Machine-learning estimates, not calculations

hafnium oxide (Pca2$_1$), defect pair of Hf-site Y and interstitial N (Y$_\text{Hf}$–N$_\text{i}$) by estimated HSE06 (remark: shallow levels aren't counted) → charge-state transition level (+3/+2) referenced to the VBM 0.64 eV
IGZO (P2/m), defect pair of Zn-site Fe and In-site Mg (Fe$_\text{Zn}$–Mg$_\text{In}$), ordered alloy phase by ML-HSE06 (remark: shallow levels aren't counted) → charge-state transition level (+1/0) referenced to the VBM 0.4 eV
beta-silicon nitride, defect pair of Si-site B and Si-site Sn (B$_\text{Si}$–Sn$_\text{Si}$) by ML-predicted HSE06 (remark: shallow levels aren't counted) → charge-state transition level (0/-1) referenced to the VBM 0.9 eV
wurtzite gallium nitride (P6$_3$mc), defect pair of Ga-site Nb and interstitial Cr (Nb$_\text{Ga}$–Cr$_\text{i}$) by surrogate HSE06 (remark: shallow levels aren't counted) → charge-state transition level (+3/+2) referenced to the VBM 1.13 eV
beta-gallium oxide (C2/m), defect pair of O-site P and interstitial Li (P$_\text{O}$–Li$_\text{i}$) by surrogate HSE06 (remark: shallow levels aren't counted) → charge-state transition level (+2/0) referenced to the VBM 2.28 eV
2H-molybdenum disulfide (P6$_3$/mmc), defect pair of Mo-site La and Mo-site Li (La$_\text{Mo}$–Li$_\text{Mo}$) by estimated HSE06 (remark: shallow levels aren't counted) → charge-state transition level (-2/-3) referenced to the VBM 1.38 eV
alpha-alumina (R$\bar{3}$c), defect pair of Al-site Li and a missing Al atom (Li$_\text{Al}$–v$_\text{Al}$) by ML-estimated HSE06 (remark: shallow levels aren't counted) → charge-state transition level (-2/-3) referenced to the VBM 2.15 eV
zinc-blende gallium phosphide, defect pair of P-site F and Ga-site Ti (F$_\text{P}$–Ti$_\text{Ga}$) by ML-predicted HSE06 (remark: shallow levels aren't counted) → charge-state transition level (+3/+2) referenced to the VBM 0.26 eV
4H-SiC (P63mc), Mg on Si's site next to Si on C's site by ML-estimated HSE06 (remark: shallow levels aren't counted) → charge-state transition level (-1/-2) referenced to the VBM 2.17 eV
B4 zinc oxide, defect pair of Zn-site Ag and Zn-site Cu (Ag$_\text{Zn}$–Cu$_\text{Zn}$) by ML-estimated HSE06 (remark: shallow levels aren't counted) → charge-state transition level (0/-1) referenced to the VBM 1.21 eV
HfZrO4 (Pc), Y on Zr's site next to interstitial Zr, an ordered alloy by ML-HSE06 (remark: shallow levels aren't counted) → charge-state transition level (0/-1) referenced to the VBM 4.59 eV
diamond-cubic germanium (Fd$\bar{3}$m), defect pair of a substitutional B impurity and a substitutional O impurity (B$_\text{Ge}$–O$_\text{Ge}$) by ML-estimated HSE06 (remark: shallow levels aren't counted) → charge-state transition level (0/-1) referenced to the VBM 0.59 eV
2H-WSe2 (P63/mmc), Mn on W's site next to interstitial H by ML-predicted HSE06 (remark: shallow levels aren't counted) → charge-state transition level (+1/0) referenced to the VBM 0.37 eV
monoclinic ZrO2 (P21/c), La on Zr's site next to interstitial Cr by ML-HSE06 (remark: shallow levels aren't counted) → charge-state transition level (-1/-2) referenced to the VBM 4.96 eV
diamond cubic silicon (Fd$\bar{3}$m), defect pair of a substitutional I impurity and the Si self-interstitial (I$_\text{Si}$–Si$_\text{i}$) by estimated HSE06 (remark: shallow levels aren't counted) → charge-state transition level (+1/0) referenced to the VBM 0.9 eV
2H-aluminum nitride, defect pair of Al-site K and a missing Al atom (K$_\text{Al}$–v$_\text{Al}$) by ML-predicted HSE06 (remark: shallow levels aren't counted) → charge-state transition level (+2/+1) referenced to the VBM 0.28 eV
periclase (magnesium oxide), defect pair of Mg-site B and interstitial Be (B$_\text{Mg}$–Be$_\text{i}$) by ML-HSE06 (remark: shallow levels aren't counted) → charge-state transition level (-1/-2) referenced to the VBM 6.48 eV
bromellite (beryllium oxide), defect pair of Be-site Ge and Be-site Sc (Ge$_\text{Be}$–Sc$_\text{Be}$) by ML-estimated HSE06 (remark: shallow levels aren't counted) → charge-state transition level (+3/+1) referenced to the VBM 4.22 eV
α-quartz silica (P3$_2$21), defect pair of a Si antisite on the O site and interstitial K (Si$_\text{O}$–K$_\text{i}$) by estimated HSE06 (remark: shallow levels aren't counted) → charge-state transition level (+3/+2) referenced to the VBM 1.61 eV
cubic gallium arsenide, defect pair of As-site S and interstitial Cu (S$_\text{As}$–Cu$_\text{i}$) by ML-HSE06 (remark: shallow levels aren't counted) → charge-state transition level (+2/0) referenced to the VBM 0.87 eV
carbon (Fd$\bar{3}$m), defect pair of a substitutional Ga impurity and a substitutional O impurity (Ga$_\text{C}$–O$_\text{C}$) by surrogate HSE06 (remark: shallow levels aren't counted) → charge-state transition level (+1/0) referenced to the VBM 1.22 eV
α-quartz germanium dioxide (P3$_1$21), defect pair of Ge-site Ni and the O self-interstitial (Ni$_\text{Ge}$–O$_\text{i}$) by surrogate HSE06 (remark: shallow levels aren't counted) → charge-state transition level (0/-1) referenced to the VBM 2.94 eV
antiferrodistortive strontium titanate, defect pair of Sr-site Ge and interstitial Cr (Ge$_\text{Sr}$–Cr$_\text{i}$) by surrogate HSE06 (remark: shallow levels aren't counted) → charge-state transition level (+5/+4) referenced to the VBM 1.36 eV